Surrogate-model predictions for possibly hypothetical materials (not calculations)

Formula	Space group	Method	Remark	Estimated band gap [eV]
NaAgPdF6	P42nm	ML-HSE06	-	1.92
trigonal Mg2Co6Ge	P3	ML-HSE06	-	0.00
tetragonal Au9SbAs2S12	I-42m	ML-GW (G0W0@HSE06)	-	1.28
monoclinic Hg8Ca3OsTe8S4	Cm	ML-HSEsol	-	0.47
triclinic Li2Ba3Zr(PO4)4	P-1	ML-HSE06	-	6.06
trigonal SrBiNpO6	P-31c	ML-HSE06	-	2.48
monoclinic Ca2Ta4O11	C2/c	ML-DD-RSH-CAM with spin-orbit coupling	-	1.50
monoclinic ordered InGeSiSb0.25P0.75	P2_1	ML-DD-RSH-CAM with spin-orbit coupling	-	1.05
LaB3O6	Pnma	ML-DD-r2SCANH with spin-orbit coupling	-	9.19
monoclinic B18H17NO4	P2_1	ML-HSE06	-	5.21
monoclinic FrRu(SeO4)2	C2/m	ML-HSE06	-	2.30
triclinic C8H18Cl3O5Pr	P-1	ML-HSE06	4f levels left out	6.64
triclinic ordered Ga0.5Al0.5Te	P-1	ML-HSE06	-	1.62
Mg4In2SbAsN8	Pmn21	ML-HSE06	-	2.40
tetragonal CdCoPbF6	P4/nbm	ML-HSE06	-	4.57
Ta3Ge8Al	P4/mmm	ML-HSE06	-	0.00
monoclinic Tl2(SeO3)2(SeO4)	C2/c	ML-G0W0 with spin-orbit coupling	-	5.80
rhombohedral HfTi2MnCo8	R3m	ML-HSE06	-	0.00
InGaGe2Te	C2221	ML-HSE06	-	0.65
rhombohedral TlK(CO3)2	R-3	ML-HSE06	-	3.54
triclinic KMg2TiWCl12	P-1	ML-HSE06	-	1.63
triclinic C14H26Cu2N4O10	P-1	ML-HSE06	-	3.95
triclinic Mg2HgTe3	P-1	ML-DD-r2SCANH with spin-orbit coupling	-	2.24
tetragonal Cu2CdGe4S10	I-42d	ML-evGW0	-	2.38
orthorhombic Sm2O2(CO3)	Cmcm	ML-HSE06	4f levels left out	5.80
hexagonal Ca2In2As2Te	P6_3/mmc	ML-HSE06 with spin-orbit coupling	-	0.64
hexagonal Na3PaFe2Se6	P6_3	ML-HSE06	-	2.07
hexagonal Zr5ZnBi3	P6_3/mcm	ML-HSE06	-	0.00
orthorhombic CaLaAgSe3	Cmcm	ML-HSE06	-	2.30
orthorhombic KCo2F5	Cmcm	ML-HSE06	-	4.96
orthorhombic RbCaV2In4F15	Imma	ML-HSE06	-	2.37
rhombohedral Sr5In9GaSe14	R-3m	ML-HSE06	-	0.55